# Output of a DFT surrogate for possibly hypothetical materials (not first-principles results)

[ML-r2SCAN meta-GGA] Si₀.₅Y₀.₄La₀.₁O₁.₂₃N₀.₃₅ glass (remark: a learned potential made the glass): formation energy = -2.9 eV/atom
[ML-r2SCAN meta-GGA] SiO₂-Ta₂O₅-Al₂O₃ glass (molar ratio 65.8:20.1:14.1) (remark: a learned potential made the glass): formation energy = -2.9 eV/atom
[ML-r²SCAN+D3] S₈₄As₁₆ glass (remark: a learned potential made the glass): formation energy = 0.0 eV/atom
[ML-r²SCAN+D3] amorphous Sb17As8Ge16Se59 (remark: a learned potential made the glass): formation energy = -0.2 eV/atom
[ML-r2SCAN meta-GGA] amorphous Al54Y26Si20 oxide (remark: a learned potential made the glass): formation energy = -3.3 eV/atom
[ML-r2SCAN meta-GGA] amorphous Si72Al21Y7 oxide (remark: a learned potential made the glass): formation energy = -3.0 eV/atom
[ML-r²SCAN+D3] Se₆₅Sc₂₇Ge₈ glass (remark: a learned potential made the glass): formation energy = -1.0 eV/atom
[ML-r2SCAN meta-GGA] SiO₂-TiO₂-SrO glass (molar ratio 48:39:13) (remark: a learned potential made the glass): formation energy = -3.0 eV/atom
[ML-r2SCAN meta-GGA] Si₀.₅₅Y₀.₄₅O₁.₁N₀.₄₅ glass (remark: a learned potential made the glass): formation energy = -2.7 eV/atom
[ML-r2SCAN meta-GGA] amorphous Sb51Y37Ti12 oxynitride with 12% N (remark: a learned potential made the glass): formation energy = -2.4 eV/atom
[ML-r²SCAN+D3] Si₇₈As₂₂ glass (remark: a learned potential made the glass): formation energy = -0.4 eV/atom
[ML-r²SCAN+D3] Ga₅₉Ge₁₇As₁₅Si₉ glass (remark: a learned potential made the glass): formation energy = -0.4 eV/atom
[ML-r2SCAN meta-GGA] amorphous Si74Ti17Y9 oxide (remark: a learned potential made the glass): formation energy = -3.0 eV/atom
[ML-r2SCAN meta-GGA] SiO₂-Al₂O₃-TiO₂ glass (molar ratio 82.5:13:4.5) (remark: a learned potential made the glass): formation energy = -2.9 eV/atom
[ML-r²SCAN+D3] Sb₃₀Se₇₀ glass (remark: a learned potential made the glass): formation energy = -0.1 eV/atom
[ML-r2SCAN meta-GGA] Y₂O₃-Al₂O₃-SiO₂-TiO₂ glass (molar ratio 30:23.8:35.4:10.8) (remark: a learned potential made the glass): formation energy = -3.4 eV/atom